| Formula | Symmetry | System | Functional | Electron affinity [eV] |
|---|---|---|---|---|
| ZnCdTe2 | R3m | (01-18) surface, from the bulk band edges | ML-HSE | 3.9 |
| KAgO | I4/mmm | (101) surface, from the bulk band edges | ML-r2SCAN+rVV10 | 1.2 |
| CeAsS3 | Pna2_1, no. 33 | (100)-oriented surface, from the bulk band edges | ML-HSE | 3.8 |
| Ba2VS4 | P21/m | (10-1) surface, from the bulk band edges | ML-r2SCAN+rVV10 | 3.1 |
| PaAsSe | C2/m, no. 12 | (001)-oriented surface, from the bulk band edges | ML-HSE | 4.7 |
| POCl2F | P2_1/c, no. 14 | (010)-oriented surface, from the bulk band edges | ML-r²SCAN | 2.3 |
| Ca3NF3 | Pm-3m, no. 221 | (210)-oriented surface, from the bulk band edges | ML-HSE | 0.4 |
| GaCr(BO3)2 | R-3 | (11-20) surface, from the bulk band edges | ML-HSE | 3.5 |
| magnesium hexafluoroantimonate | P-1, no. 2 | (010)-oriented surface, from the bulk band edges | ML-HSE | 5.3 |
| CsNaPbS2 | C2/m, no. 12 | (001)-oriented surface, from the bulk band edges | ML-r2SCAN+rVV10 | 1.6 |
| rhodium diarsenide | Pbca, no. 61 | (001)-oriented surface, from the bulk band edges | ML-HSE | 4.5 |
| CaTiMoO6 | P312, no. 149 | (11-20)-oriented surface, from the bulk band edges | ML-HSE | 4.5 |